Estimated by a model fitted to DFT

hexagonal GaN, Mn on the Ga sublattice and one Hf atom in place of a host Ga atom on neighbouring sites; ML-HSE06 (remark: shallow levels aren't counted); ε(+1/0) above the valence band maximum: 1.2 eV
β-Si3N4, In on Si's site next to interstitial Na; ML-HSE06 (remark: shallow levels aren't counted); ε(0/-2) above the valence band maximum: 5.11 eV